Machine-learning estimates for possibly hypothetical materials.

Q: What does ML-r2SCAN+U give for triclinic MgZnNiPbTi4O12 [P1, #1]?
A: The mean sound speed is 3.89 km/s.

Q: What does ML-r2SCAN+rVV10 shifted to the HSE06 gap give for rhombohedral C27H34N6RuTi3 [R3, #146]?
A: The direct absorption at 589 nm is 0.0 per μm.

Q: What does ML-r2SCAN+rVV10 give for K2NaYCl6 [P21/c]?
A: The estimated least direct gap slope with log volume is -0.13 eV.

Task: estimate the ML-r2SCAN+U and HSE06 result for tetragonal Ba2FeTi2O7 [P-421m, #113].
Answer: largest harvesting figure 1.18 GPa